Surrogate-model predictions

CuAl(11-2)/VTc(110) junction / ML-predicted r2SCAN+rVV10 / work of separation W_sep 4.09 J m-2
4H-structured SiC(10−10)–Ir(111) interface / ML-predicted r2SCAN+rVV10 (remark: this method failed its lab check) / work of separation W_sep 3.53 J m-2
Fm-3m Au(110) on Pm-3m PdCu3(110) / ML-predicted r2SCAN+rVV10 / work of separation W_sep 2.95 J m-2
La(111) on Ga2O3(0001) (corundum structure) / ML-predicted r2SCAN+rVV10 (remark: this method failed a lab check: a work of adhesion's change between two substrates) / work of separation W_sep 2.52 J m-2
CuRhO2(10-11)/MgF2(100) junction / ML-predicted r2SCAN+rVV10 / work of separation W_sep 1.08 J m-2
P-4m2 AlGaAs2(001) [zincblende (100)] on I-42d MgSiAs2(001) / ML-predicted r2SCAN+rVV10 / work of separation W_sep 1.42 J m-2
Ce(111) on LaGaO3(100) (orthorhombic perovskite structure) / ML-predicted r2SCAN+rVV10 (remark: this method failed a lab check: a work of adhesion's change between two substrates) / work of separation W_sep 2.45 J m-2
Nb2C(01−11)–Y(0001) interface / ML-predicted r2SCAN+rVV10 (remark: this method has passed no lab check, and failed one on pairs that react) / work of separation W_sep 2.97 J m-2
Fd-3m YNi2(111) on P63/mmc SrCuAs(0001) / ML-predicted r2SCAN+rVV10 (remark: this method failed a lab check: work of separation) / work of separation W_sep 1.8 J m-2
P6/mmm AlB2(0001) on P63mc BeO(0001)A / ML-predicted r2SCAN+rVV10 (remark: this method failed a lab check: work of separation) / work of separation W_sep 2.45 J m-2
TmTl(111)/HfTe2(0001) junction / ML-predicted r2SCAN+rVV10 / work of separation W_sep 1.26 J m-2
NbGa3(001)/Y3Ge5(011) junction / ML-predicted r2SCAN+rVV10 / work of separation W_sep 2.16 J m-2
Pnma IrGe(001) on P42/nmc ZrO2(100) / ML-predicted r2SCAN+rVV10 (remark: this method failed a lab check: work of separation) / work of separation W_sep 1.21 J m-2
LiPb(10-11)/ZrSi(001) junction / ML-predicted r2SCAN+rVV10 / work of separation W_sep 1.68 J m-2
Im-3m K(110) on Pm-3n Nb3Sn(111) / ML-predicted r2SCAN+rVV10 / work of separation W_sep 0.89 J m-2
P6422 TaSi2(0001) on F-43m CdS(110) / ML-predicted r2SCAN+rVV10 (remark: this method failed a lab check: work of separation) / work of separation W_sep 1.36 J m-2